a-Y16.7Si15.5Sr6.6O58.1N3.1
functional: ML-r2SCAN
remark: a learned potential made the glass
estimated band gap E_g including band-tail states: 3.99 eV

amorphous Sb97Y3 oxide
functional: ML-HSE06
remark: a learned potential made the glass
estimated band gap E_g including band-tail states: 3.41 eV

a-Si30.6Ta3.4O58.8N7.3
functional: ML-HSE06
remark: a learned potential made the glass
estimated band gap E_g including band-tail states: 4.10 eV

a-SiAsSe (atomic ratio Si:As:Se = 47:12:41)
functional: ML-HSE06
remark: a learned potential made the glass
estimated electronic gap not counting tail states: 2.32 eV

amorphous In28As32Se40
functional: ML-HSE06
remark: a learned potential made the glass
estimated electronic gap not counting tail states: 1.91 eV

a-GaSiSbTeS (atomic ratio Ga:Si:Sb:Te:S = 26:5:8:8:53)
functional: ML-r2SCAN+D3
remark: a learned potential made the glass
estimated electronic gap not counting tail states: 1.93 eV

a-GeAsTeSe (atomic ratio Ge:As:Te:Se = 18:18:35:29)
functional: ML-HSE06
remark: a learned potential made the glass
estimated electronic gap not counting tail states: 1.65 eV

a-Si21.4La13.4Al3.4O49.4N12.4
functional: ML-r2SCAN
remark: a learned potential made the glass
estimated band gap E_g including band-tail states: 3.50 eV

amorphous Si95Y5 oxynitride with 9% N
functional: ML-HSE06
remark: a learned potential made the glass
estimated band gap E_g including band-tail states: 5.17 eV

amorphous Si46Sr29La25 oxynitride with 21% N
functional: ML-r2SCAN
remark: a learned potential made the glass
estimated band gap E_g including band-tail states: 3.20 eV

a-Si35.6Mg1.5O43.4N19.5
functional: ML-r2SCAN
remark: a learned potential made the glass
estimated band gap E_g including band-tail states: 3.70 eV

a-Si19.7La14.9Sr1.8O63.6
functional: ML-HSE06
remark: a learned potential made the glass
estimated band gap E_g including band-tail states: 5.74 eV

amorphous Si80Ta12Al8 oxide
functional: ML-r2SCAN
remark: a learned potential made the glass
estimated band gap E_g including band-tail states: 4.08 eV

a-Ga27.2Al12.8O60
functional: ML-HSE06
remark: a learned potential made the glass
estimated band gap E_g including band-tail states: 4.36 eV

amorphous Si51Sc42La7 oxide
functional: ML-HSE06
remark: a learned potential made the glass
estimated band gap E_g including band-tail states: 5.63 eV

amorphous Si67Al26Y7 oxynitride with 7% N
functional: ML-r2SCAN
remark: a learned potential made the glass
estimated band gap E_g including band-tail states: 4.12 eV